Estimates, from a fitted model

Columns: ML-estimated band gap [electronvolts]; ML-estimated heat of formation [eV/at.]; ML-estimated temperature of fusion [K]
Ba$_3$AlCd$_3$As$_5$ = 0.93, -0.9, 1505
Sr$_2$MnOsO$_6$ = 0.57, -2.3, 1741
Co$_2$AlHO$_4$ = 3.04, -1.9, 1571
Fe6Ta3.4Nb0.6S22 = 0.88, -0.77, 1317
Ba$_2$MgSeO$_6$ = 3.49, -2.5, 1725
YbAgP2Se6 (space group P2/c) = 1.17, -0.63, 1051
Na$_{0.65}$Cu$_{0.35}$Ga$_5$S$_8$ = 2.69, -1.0, 1255
NaInS$_{0.6}$Se$_{1.4}$ = 2.60, -1.0, 1109